Note: every value here is a machine-learned estimate of the named method's result; none was calculated or measured. Some random noise has been added.

Turning to a single Ag interstitial and the vanadium interstitial side by side in rock-salt MgO, the ML-HSE06 pair binding energy (energy of the isolated neutral defects minus that of the neutral pair) amounts to about 2.3 eV.
Next is an interstitial Mn atom directly beside one Zr atom in an interstitial position in rutile GeO2, where ML-HSE06 puts the binding energy (cost of moving the two defects far apart, all species neutral) at 0.3 eV.
This section concerns InGaAs2 (P-4m2) containing one Mo atom in place of a host Ga atom and Ba substituting for Ga as nearest neighbours, whose binding energy (neutral pair relative to its separate neutral parts, positive if bound) in ML-HSE06 is about 0.9 eV.
Within ML-HSE06, the defect-pair binding energy for monoclinic ZrO2 with an extra Nb atom between lattice sites sitting right next to an interstitial O atom (remark: all defects neutral) comes to 5.04 eV.
Q: What is the ML-HSE06 binding energy for P on the Se sublattice adjacent to one H atom in place of a host Se atom in bulk 2H-WSe2 (remark: all defects neutral)? A: 0.73 eV.
The ML-HSE06 functional places the pair binding energy (neutral charge states, negative if unbound) for the 1NN complex of the N_O substitutional defect with interstitial Cu in bixbyite Sc2O3 at 4.11 eV.
In the ML-HSE06 description of the Zr_i defect paired with Hf occupying one Ce site at nearest-neighbour distance in fluorite CeO2, the pair binding energy (energy of the isolated neutral defects minus that of the neutral pair) is about 1.5 eV.
For reference, the ML-HSE06 defect-pair binding energy (all species neutral, positive for attraction) for a vacant O site next to a single Co interstitial in litharge-type SnO is about 0.7 eV.
The value we adopt for the ML-HSE06 neutral-pair binding energy of a single As atom replacing O immediately neighbouring an extra Ni atom between lattice sites in cuprite Cu2O is 1.6 eV.
Density functional theory with ML-HSE06 puts the pair binding energy for a single O vacancy immediately neighbouring Co at a site normally held by Si in HfSiO4 (I41/amd) (remark: all defects neutral) at about 4.82 eV.
Within the ML-HSE06 approximation, the defect-pair binding energy (all species neutral, positive for attraction) for the Li-on-Zr substitution as a nearest neighbour of one S atom in an interstitial position in ZrSiO4 takes the value 6.5 eV.
Next is Zn substituting for Al paired with the Mn interstitial at nearest-neighbour distance in α-Al2O3, where ML-HSE06 puts the neutral complex binding energy at 6.3 eV.
The ML-HSE06 neutral-pair binding energy for Be substituting for Zr and interstitial Al on neighbouring sites in zircon, ZrSiO4 is about 9.1 eV.
Within ML-HSE06, the pair binding energy (energy of the isolated neutral defects minus that of the neutral pair) for Co substituting for Be and the As-on-Be substitution side by side in BeO (P63mc) comes to 3.0 eV.
Using ML-HSE06, we find that the neutral-pair binding energy (positive when the pair is more stable than its separate neutral parts) for O on the S sublattice paired with the Hf_Mo substitutional defect at nearest-neighbour distance in bulk 2H-MoS2 is 0.1 eV.
Checked the ML-HSE06 defect-pair binding energy (all species neutral, positive for attraction) for a pair of adjacent defects in tetragonal SrTiO3 comprising an extra B atom between lattice sites and P occupying one O site and got 3.3 eV.
For the 1NN complex of the V_Zr defect with the Re-on-Si substitution in ZrSiO4 (I41/amd) (remark: all defects neutral), ML-HSE06 gives the binding energy as 5.1 eV.
